# Approximate values from a learned model (not calculations)

TaNb2W5 in I4/mmm, No. 139 by ML-r2SCAN meta-GGA => E_form -0.05 eV per atom
interface of Al0.5Ga0.5Sb with In0.5625Al0.4375As0.5Sb0.5, coherently strained to (001)-oriented InP by ML-HSE06 with spin–orbit coupling (remark: this method failed a lab check) => ΔEc (second layer relative to the first layer) -0.23 eV
ZnAl2GeSe6 in P2, No. 3 by ML-r2SCAN meta-GGA => clamped-ion dielectric permittivity ε(∞) 6.23
Ba3Sr2CaO6 in C2/m, No. 12, T/K = 300 by ML-r2SCAN meta-GGA => monoisotopic lattice thermal conductivity 2.53 W/m-K
Hf2NiAl8(210) in P4/mmm, No. 123 by ML-r2SCAN meta-GGA => workfunction 4.37 eV
interface between ErAs and AlGaN2 (000-1) by ML-r2SCAN meta-GGA => interface energy per unit area 1.62 J/m^2
Mo (110)–Li2SiO3 (100) interface by ML-r²SCAN+rVV10 with HSE06 band edges => barrier height ΦBn 2.54 eV
MgAl2Y4I8 in P-3m1 by ML-HSE06 hybrid DFT => predicted band-gap energy 0.43 eV